Machine-learning estimates, not calculations

tetragonal ZrO2, C_O-V_O pair in charge state 0 by surrogate r2SCAN → long-range migration barrier 1.53 eV
β-Ga2O3, C_O-V_Ga complex by surrogate HSE06 → binding energy at E_F = the host's own trapped hole's level 6.51 eV
wurtzite AlN (P63mc), As-on-N substitution as a nearest neighbour of Sc occupying one Al site by surrogate HSE06 → complex binding energy, As_N(+3) + Sc_Al(0) → As_N–Sc_Al(+3) 0.58 eV
wurtzite BeO, +3 state of the Ru interstitial by surrogate r2SCAN → migration barrier 2.22 eV
3C-SiC, nearest-neighbor pair of a zinc atom occupying a silicon site and carbon substituting for silicon by ML-estimated HSE06 → binding energy associated with C_Si(0) + Zn_Si(+1) → C_Si–Zn_Si(+1) 0.37 eV
corundum (Al2O3), 1NN complex of one Cl atom in place of a host O atom with In at a site normally held by Al by surrogate HSE06 → binding energy of the complex formed via Cl_O(+1) + In_Al(-2) → Cl_O–In_Al(-1) 1.83 eV
diamond, complex of sulfur at a carbon site and substitutional tellurium on the carbon sublattice by ML-predicted HSE06 → binding energy of the complex formed via S_C(+1) + Te_C(+2) → S_C–Te_C(+3) -2.18 eV
o-HfO2 (Pca21), complex of a titanium atom occupying a hafnium site and substitutional tungsten on the hafnium sublattice by ML-predicted HSE06 (remark: shallow levels aren't counted) → -1/-2 level, VBM-referenced 4.9 eV